Estimated by a model fitted to DFT

Calculations on LiRhO$_2$(10$\bar{1}$4)/PbS(111) with ML-r2SCAN+rVV10 yield a work of separation (WoS) of 0.67 J m⁻².
Calculations on Ge(110)/SrCN$_2$(01$\bar{1}$2) with ML-r2SCAN+rVV10 yield a work of separation (WoS) of 0.91 J m⁻².
Calculations on FeNi(001)/InP(110) with ML-r2SCAN+rVV10 (remark: this method failed a lab check: work of separation) yield a work of separation (WoS) of 2.4 J m⁻².
With ML-r2SCAN+rVV10, we obtain for Fm-3m Au(110) on I-42d CaGeN2(110) (remark: this method failed a lab check: work of separation) a work of separation (WoS) of 1.39 J m⁻².